At the ML-DFT-HSE06 level, S at the As position (S_As) in tetragonal LaZnAsO (#129) (remark: further charges may be stable) shows a transition level above valence band (+1/0) of 1.28 eV.
At the ML-r2SCAN+rVV10 level, monolayer GaTe on Ti2CCl2 shows a unrelaxed work of separation of 0.21 J/m².
At the ML-r2SCAN+U level, Be8AlB7O20 (C2) (remark: without LO-TO splitting) shows a highest zone-center phonon frequency of 1275 cm-1.
At the ML-DFT-HSE06 level, C4I32N2O20P4Zn (P-1) shows an estimated band gap of 1.82 eV.